Neural-network predictions for possibly hypothetical materials (not first-principles results).

- pyrite-type PdSb$_2$(111)/cubic PtP$_2$(100) interface: ML-r²SCAN+rVV10 with HSE06 band edges (remark: this method failed a lab check) n-type SBH 1.1 eV
- Ba2GaGeN [P21/m], O on N's site, in the growth that favours it most: ML-r²SCAN+rVV10 with HSE06 band edges (remark: further charges may be stable) formation energy (E$_F$ = E$_g$/2) 0.4 eV
- monoclinic Nb$_3$SI$_7$ [C2/m], O$_{\mathrm{I}}$: ML-r²SCAN with HSE06 band edges (remark: further charges may be stable) E(+/0) - E$_{VBM}$ 0.3 eV
- SrZn2 [P63/mmc], neutral Zn vacancy, Zn-rich: ML-r2SCAN defect formation enthalpy ΔH$_f$ 0.7 eV
- hexagonal YCo$_3$SiN [P6/mmm]: ML-r2SCAN bulk elastic modulus 203 GPa
- cubic Mg$_2$Sn(110)/cubic InP(110) interface: ML-r²SCAN+rVV10 (remark: this method failed a lab check) separation work 1.2 J/m²
- LaGe on AlN(000-1): ML-r2SCAN interfacial energy per unit area (γ$_{int}$) 1.7 J/m²
- amorphous germanium-silicon-tellurium (18 at.% Ge, 25 at.% Si and 57 at.% Te): ML-r²SCAN+rVV10 (remark: a learned potential made the glass) mass per unit volume 4.6 g/cm^3